Estimated by a model fitted to DFT

## monoclinic HfO2, nearest-neighbour pair of O occupying one Hf site and substitutional Y on the Hf site
ML-HSE06 results
remark: shallow levels aren't counted
0/-1 charge-state transition energy above the VBM: 1.57 eV